These calculated values have been blurred a little, so none is exact

Crystal, Space group, Case, Method, Remark, Result
GaN (gallium mononitride), -, phosphorus-on-nitrogen substitution neighboring a carbon-on-gallium substitution, approximate hybrid DFT (HSE06), C_Ga–P_N(+5) may not be converged; C_Ga–P_N(+1) can rearrange into a lower defect; C_Ga–P_N can rearrange into a lower defect, transition level above valence band (+5/+1) 0.52 eV
zinc-blende InP, F-43m, Sn on In's site next to a vacancy of P, approximate hybrid DFT (HSE06), at or just beyond a band edge in HSE06, transition level above valence band (0/-1) 1.66 eV
zinc-blende Si0.5Ge0.5, "F-43m, #216", "missing germanium atom neighboring a boron-on-silicon substitution, an ordered alloy", approximate hybrid DFT (HSE06), B_Si–v_Ge(-1) can rearrange into a lower defect; B_Si–v_Ge(-2) can rearrange into a lower defect, transition level above valence band (-1/-2) 0.63 eV
rutile tin(IV) oxide, "P4_2/mnm, #136", missing oxygen atom, approximate hybrid DFT (HSE06), -, transition level above valence band (+2/+1) 1.89 eV
monoclinic zirconium(IV) oxide, -, oxygen self-interstitial neighboring a tantalum-on-zirconium substitution, approximate hybrid DFT (HSE06), Ta_Zr–O_i(+1) is lower with its parts further apart, transition level above valence band (+1/-1) 2.24 eV
GaSb (gallium(III) antimonide), -, gallium antisite on the antimony site, approximate hybrid DFT (HSE06), Ga_Sb(-1) may not be converged, transition level above valence band (-1/-2) 0.49 eV
4H-carborundum, "P6_3mc, #186", interstitial hydrogen neighboring a boron-on-carbon substitution, approximate hybrid DFT (HSE06), -, transition level above valence band (0/-2) 2.59 eV
ferroelectric orthorhombic hafnium(IV) oxide, -, interstitial hydrogen neighboring a fluorine-on-oxygen substitution, approximate hybrid DFT (HSE06), -, transition level above valence band (+2/0) 4.26 eV
antiferrodistortive strontium titanium trioxide, -, missing oxygen atom neighboring an iron-on-titanium substitution, approximate hybrid DFT (HSE06), "sensitive to the host's soft mode; the perfect host can distort, which the reference lacks", transition level above valence band (+2/+1) 1.37 eV
Si (elemental silicon), -, interstitial hydrogen neighboring substitutional palladium, approximate hybrid DFT (HSE06), -, transition level above valence band (0/-1) 0.88 eV
rutile TiO2, P42/mnm, Ga on Ti's site next to a vacancy of O, approximate hybrid DFT (HSE06), sensitive to the host's soft mode, transition level above valence band (+1/0) 3.08 eV
2H-tungsten(IV) selenide, "P6_3/mmc, #194", nitrogen-on-selenium substitution, approximate hybrid DFT (HSE06), at or just beyond a band edge in HSE06, transition level above valence band (+1/0) -0.46 eV
rhombohedral lanthanum aluminium oxide, -, missing oxygen atom neighboring a missing lanthanum atom, approximate hybrid DFT (HSE06), -, transition level above valence band (-1/-2) 4.6 eV
beta-trisilicon tetranitride, "P6_3/m, #176", germanium-on-silicon substitution neighboring a carbon-on-silicon substitution, approximate hybrid DFT (HSE06), -, transition level above valence band (0/-1) 4.62 eV
cubic yttrium sesquioxide, "Ia-3, #206", missing yttrium atom, approximate hybrid DFT (HSE06), -, transition level above valence band (0/-3) 2.32 eV
Si2N2O, Cmc21, F on O's site next to a vacancy of N, approximate hybrid DFT (HSE06), F_O–v_N can rearrange into a lower defect; at or just beyond a band edge in HSE06, transition level above valence band (-2/-3) 6.53 eV
BN (boron nitride), "F-43m, #216", interstitial hydrogen neighboring a missing boron atom, approximate hybrid DFT (HSE06), -, transition level above valence band (0/-1) 2.13 eV
Cu2O, Pn-3m, Na on Cu's site next to interstitial H, approximate hybrid DFT (HSE06), -, transition level above valence band (+1/0) 0.68 eV
MgO (magnesium monoxide), -, titanium-on-magnesium substitution, approximate hybrid DFT (HSE06), -, transition level above valence band (+2/+1) 3.19 eV
α-aluminum(III) oxide, -, hafnium-on-aluminum substitution neighboring a carbon-on-oxygen substitution, approximate hybrid DFT (HSE06), -, transition level above valence band (0/-1) 4.73 eV
α-quartz GeO2, P3121, P on Ge's site next to P on Ge's site, approximate hybrid DFT (HSE06), the host may rearrange around P_Ge–P_Ge(0), transition level above valence band (+2/0) 4.45 eV
ordered Hf0.5Zr0.5O2, "Pc, #7", "interstitial hydrogen neighboring a tungsten-on-hafnium substitution, an ordered alloy", approximate hybrid DFT (HSE06), -, transition level above valence band (+2/+1) 3.8 eV
C, Fd-3m, Ge on C's site next to P on C's site, approximate hybrid DFT (HSE06), at or just beyond a band edge in HSE06, transition level above valence band (0/-1) 5.28 eV
InGaZnO4 (indium gallium zinc oxide), "P2/m, #10", "tungsten-on-indium substitution neighboring a gallium antisite on the zinc site, an ordered alloy", approximate hybrid DFT (HSE06), Ga_Zn–W_In(+4) may not be converged, transition level above valence band (+4/+3) 2.15 eV